Estimated by a model fitted to DFT

1. fcc Co (110) deposited on TiS2 (0001): ML-estimated r2SCAN+rVV10 (remark: this method failed a lab check: work of separation) work of separation (WoS) 1.7 J m-2
2. I41/a ZrGeO4(112) on I4/mmm Ba2ZnN2(101): ML-estimated r2SCAN+rVV10 work of separation (WoS) 0.91 J m-2
3. ScPt (110) deposited on HoMg (110): ML-estimated r2SCAN+rVV10 work of separation (WoS) 2.39 J m-2
4. Au(111) on CaWO4(112) (scheelite structure): ML-estimated r2SCAN+rVV10 (remark: this method failed a lab check: a work of adhesion's change between two substrates) interfacial cleavage energy 0.49 J m-2
5. P63/mmc Mg(0001) on Pnma Cr3C(001): ML-estimated r2SCAN+rVV10 work of separation (WoS) 3 J m-2
6. Pt (100) deposited on CoGa (111): ML-estimated r2SCAN+rVV10 work of separation (WoS) 4.44 J m-2
7. HfH2 (101) deposited on Lu2Si2O7 (010): ML-estimated r2SCAN+rVV10 (remark: this method failed a lab check: work of separation) work of separation (WoS) 1.06 J m-2
8. tetragonal MoO2 (001) deposited on Lu2Ti2O7 (100): ML-estimated r2SCAN+rVV10 (remark: this method failed a lab check: work of separation) work of separation (WoS) 1.88 J m-2